Machine-learning estimates, not calculations

Compound	Functional	Remark	Work of separation [J/m²]
zircon-type zirconium silicate (100)/hexagonal cadmium sulfide (10-10) stack	ML-predicted r²SCAN+rVV10	-	0.5
tin(100) in contact with tantalum monoboride (111)	ML-predicted r²SCAN+rVV10	this method has passed no lab check, and failed one on pairs that react	2.3
tetragonal HfSiS(001)/C15 YPt2(110) stack	ML-predicted r²SCAN+rVV10	-	1.2
hexagonal dysprosium(10-10)/A15 trichromium silicide (100) stack	ML-predicted r²SCAN+rVV10	-	3.5
hexagonal cobalt(10-11)/layered lithium niobite (0001) stack	ML-predicted r²SCAN+rVV10	this method failed a lab check: work of separation	1
Fd-3m ZrW2(100) on I41md NbAs(001)	ML-predicted r²SCAN+rVV10	-	4.5
orthorhombic distrontium germanide (010)/hexagonal SrAs(10-10) stack	ML-predicted r²SCAN+rVV10	-	1.1
cubic BaNbO3(100)/orthorhombic AuSn4(010) stack	ML-predicted r²SCAN+rVV10	-	1
tetragonal potassium tetrafluoroaluminate (102)/ferroelectric orthorhombic zirconia(210) stack	ML-predicted r²SCAN+rVV10	-	1
tetragonal ditantalum silicide (101)/tetragonal PaAs2(001) stack	ML-predicted r²SCAN+rVV10	-	2.5
orthorhombic ScAlN2(110) [wurtzite (10-10)]/cubic rubidium oxide (110) stack	ML-predicted r²SCAN+rVV10	-	2
Fm-3m Pt(100) on P-62m CaAgAs(10-10)	ML-predicted r²SCAN+rVV10	this method failed a lab check: work of separation	3.2